Estimated by a model fitted to DFT

At the surrogate r2SCAN+rVV10 level, perovskite Ti$_{3}$AlN(110)/cubic VH$_{2}$(110) shows a work of separation per unit area of 4.9 J m-2.

At the surrogate r2SCAN+rVV10 level, P21/m MoTe2(001) on Pmmn Cu3Ge(001) shows a work of separation per unit area of 0.82 J m-2.

At the surrogate r2SCAN+rVV10 level, hexagonal Re(0001)/bcc K(110) shows a work of separation per unit area of 1.24 J m-2.

At the surrogate r2SCAN+rVV10 level, cubic ScSb(100)/tetragonal CaO$_{2}$(001) (remark: this method failed a lab check: work of separation) shows a work of separation per unit area of 1.53 J m-2.

At the surrogate r2SCAN+rVV10 level, I4/m Ti4O5(001) on P4/nmm PbBrF(001) (remark: this method failed a lab check: work of separation) shows a work of separation per unit area of 0.71 J m-2.

According to surrogate r2SCAN+rVV10, hexagonal NbN(10$\bar{1}$0)/orthorhombic Pd$_{7}$Se$_{4}$(010) has a work of separation per unit area of 1.4 J m-2.

According to surrogate r2SCAN+rVV10, trigonal SiTe$_{2}$(01$\bar{1}$1)/rhombohedral Bi$_{2}$Te$_{3}$(0001) (remark: this method failed a lab check: work of separation) has a work of separation per unit area of 0.18 J m-2.

According to surrogate r2SCAN+rVV10, Cmcm NiB(010) on F-43m GaP(110) (remark: this method failed a lab check: work of separation) has a work of separation per unit area of 1.34 J m-2.

At the surrogate r2SCAN+rVV10 level, tetragonal Ca$_{2}$ZnN$_{2}$(110)/hexagonal ZnO(10$\bar{1}$0) shows a work of separation per unit area of 1.52 J m-2.

According to surrogate r2SCAN+rVV10, cubic SrPd$_{2}$(100)/L12 CuAu$_{3}$(110) has a work of separation per unit area of 2.8 J m-2.

At the surrogate r2SCAN+rVV10 level, orthorhombic ScSi(111)/orthorhombic Ti$_{6}$Ge$_{5}$(010) shows a work of separation per unit area of 2.4 J m-2.

According to surrogate r2SCAN+rVV10, tetragonal W$_{2}$B(101)/hexagonal Ti$_{2}$InN(0001) has a work of separation per unit area of 5.4 J m-2.

At the surrogate r2SCAN+rVV10 level, hexagonal ScB$_{2}$(0001)/L12 ScRh$_{3}$(110) shows a work of separation per unit area of 5.33 J m-2.

According to surrogate r2SCAN+rVV10, cubic LaH$_{2}$(111)/tetragonal Sr$_{4}$P$_{2}$O(110) (remark: this method failed a lab check: work of separation) has a work of separation per unit area of 0.43 J m-2.

According to surrogate r2SCAN+rVV10, tetragonal Mn$_{3}$Ga(001)/hexagonal MoC(10$\bar{1}$0) has a work of separation per unit area of 4.6 J m-2.

At the surrogate r2SCAN+rVV10 level, rhombohedral RbTbSe$_{2}$(0001)/rhombohedral Sb$_{2}$Te$_{3}$(0001) shows a work of separation per unit area of 0.29 J m-2.

At the surrogate r2SCAN+rVV10 level, I41/a SrZnF4(001) on Cmc21 Bi2SiO5(100) shows a work of separation per unit area of 1.68 J m-2.

At the surrogate r2SCAN+rVV10 level, orthorhombic SiSe$_{2}$(110)/cubic SrO(100) shows a work of separation per unit area of 0.24 J m-2.

According to surrogate r2SCAN+rVV10, cubic CoGa(110)/L12 ScRh$_{3}$(100) has a work of separation per unit area of 4.12 J m-2.

At the surrogate r2SCAN+rVV10 level, cubic NiAl(110)/D022 NbGa$_{3}$(112) shows a work of separation per unit area of 2.73 J m-2.

According to surrogate r2SCAN+rVV10, hexagonal Sr(10$\bar{1}$1)/rock-salt TbAs(100) has a work of separation per unit area of 1.37 J m-2.

According to surrogate r2SCAN+rVV10, orthorhombic CrB(111)/rhombohedral RbDyS$_{2}$(10$\bar{1}$1) (remark: this method failed a lab check: work of separation) has a work of separation per unit area of 1.04 J m-2.

According to surrogate r2SCAN+rVV10, hexagonal NiSb(0001)/orthorhombic Ta$_{3}$N$_{5}$(001) (remark: this method failed a lab check: work of separation) has a work of separation per unit area of 2.5 J m-2.

According to surrogate r2SCAN+rVV10, orthorhombic SnS(100)/monoclinic YTaO$_{4}$(001) has a work of separation per unit area of 0.36 J m-2.